Surrogate-model predictions

Formula & Theory & Remark & Interfacial work of separation [J/m²] \\
\hline
P2$_1$/m Ir$_4$Si$_5$(10$\bar{1}$) on P6$_3$/mmc Os(0001) & surrogate r2SCAN+rVV10 & - & 4.29 \\
Fddd TiSi$_2$(010) on R$\bar{3}$m Bi$_2$Se$_3$(0001) & surrogate r2SCAN+rVV10 & this method failed a lab check: work of separation & 0.69 \\